Predictions of a model fitted to DFT (not first-principles results)

Compound & Space group & Theory & Result \\
\hline
tetragonal Ba$_{2}$Pr$_{2}$In$_{8}$AsRh$_{3}$ & P4/mmm & ML-r2SCAN+rVV10 & calculated density 7.56 g/cc \\
ZnAl2SnAs4 & I-4 & ML-DFT-r2SCAN & Young modulus 102 GPa \\
monoclinic osmium niobium oxide OsNbO$_{4}$ & Pc & ML-DFT-r2SCAN & ferromagnetic stabilization energy relative to the lowest competing magnetic order -15 meV per magnetic atom \\
triclinic ZnV$_{2}$(PO$_{4}$)$_{2}$F$_{2}$ & P1 & ML-r2SCAN+U & universal elastic anisotropy (A$_{U}$) 2.12 \\